Surrogate-model predictions for known or invented materials

Calculations on Sr4SbPO (I4mm) with ML-r²SCAN (remark: without LO-TO splitting) yield a maximum zone-center phonon frequency (no LO-TO splitting) of 346 cm-1.

Calculations on CsCdP (Cmcm) with ML-r²SCAN (remark: without LO-TO splitting) yield a maximum zone-center phonon frequency (no LO-TO splitting) of 305 cm-1.

With ML-r²SCAN, we obtain for NaIn3F10 (P63) (remark: without LO-TO splitting) a maximum zone-center phonon frequency (no LO-TO splitting) of 586 cm-1.

Calculations on Co2MnO5(OH) (P21) with ML-r²SCAN (remark: without LO-TO splitting) yield a maximum zone-center phonon frequency (no LO-TO splitting) of 2685 cm-1.